stannous selenide (SnSe) (No. 160), Sn and Se on each other's sites, charge: 0 by ML-r2SCAN+rVV10 → defect formation energy E_form of a closely spaced antisite pair 2.16 eV
MgZr4Ru5 (Cmm2) by ML-DFT-r2SCAN → predicted band-gap energy 0.00 eV
R-3m RbDyO2(0001) on P-421m BaSe3(100) by ML-r2SCAN+rVV10 with HSE06 band edges (remark: 4f levels left out) → valence-band edge of RbDyO₂ above that of BaSe₃ 0.84 eV
C₁₀H₁₄O₃ (No. 4) by ML-DFT-r2SCAN → optical dielectric constant calculated with r2SCAN 2.52